Throughout this document, values are a machine-learned model's estimates of what the named functional would produce, not calculations or measurements. Some random noise has been added.

Question: For an extra C atom between lattice sites where Sc (hcp) meets Ge(001) (remark: an idealized interface), what is the interfacial segregation energy in ML-r2SCAN? Answer: -2.9 eV.
The segregation energy per atom (most stable interface position minus a position inside the semiconductor) for an interstitial Ag atom located at the Si(111)/TiGe2 (C54) boundary (remark: an idealized interface), according to ML-r2SCAN, is -1.8 eV.
The ML-r2SCAN result for the best-site segregation energy (interface minus semiconductor interior) of the Co_i defect at the interface between Pt2Ga3 and Si(111) (remark: an idealized interface) is -1.3 eV.
Density functional theory with ML-r2SCAN puts the interface segregation energy for Te substituting for Si located at the Si(111)/Yb3Ge5 boundary (remark: an idealized interface) at about -1.53 eV.
For Mg occupying one Ge site placed at the Cu (fcc)-on-Ge(001) interface (remark: an idealized interface), the interface segregation energy at the ML-r2SCAN level of theory is -1.2 eV.
Q: What is the ML-r2SCAN dopant segregation energy (best interface site relative to the semiconductor interior, negative if the interface is preferred) for the vanadium interstitial where TaGe2 meets Si(110) (remark: an idealized interface)? A: about -2.61 eV.
Entry for the amorphous Y0.8Al0.2O1.5/Si(001) heterointerface hosting a single Ti interstitial (remark: an idealized interface; a learned potential made the glass): ML-r2SCAN bulk-to-interface transfer energy (dopant energy at the best interface site minus that in the semiconductor) = -1.5 eV.
In ML-r2SCAN, the segregation energy (final minus initial energy as the dopant leaves the semiconductor interior for the best interface site) associated with interstitial Sc where ZrOs meets Si(001) (remark: an idealized interface) is about -2.51 eV.
For the dopant segregation energy (positive if the dopant prefers the semiconductor interior to every interface site) of an interstitial W atom placed at the amorphous SiO1.22N0.52-on-Si(001) interface (remark: an idealized interface; a learned potential made the glass), ML-r2SCAN yields 0.0 eV.
When the Be_Si substitutional defect at the Si(001) face beneath a layer of ZrVSi (relaxed from COD 9008332) (remark: an idealized interface) is treated with ML-r2SCAN, the segregation energy (final minus initial energy as the dopant leaves the semiconductor interior for the best interface site) is -2.4 eV.
The entry for a single Mg atom replacing Si where Ti5Sn3 meets Si(111) (remark: an idealized interface) records the ML-r2SCAN segregation energy as -2.7 eV.
